Crystal & Symmetry & Functional & Result \\
\hline
HfGe2O6 & C2/c & ML-r2SCAN + spin-orbit coupling & conduction spin splitting coefficient α 0.000 eV Å \\
orthorhombic Ba1 Ge3 Pt5 & Cmcm, #63 & ML-r2SCAN & elastic constant (C44) 40 GPa \\
monoclinic Li8 O15 Ta2 Ti3 & P21, #4 & ML-r2SCAN & cohesive energy 6.0 eV/atom \\
trigonal ordered Nb0.5Ta0.5W & P3m1, #156 & ML-r2SCAN & net magnetic moment 0.00 μB per atom \\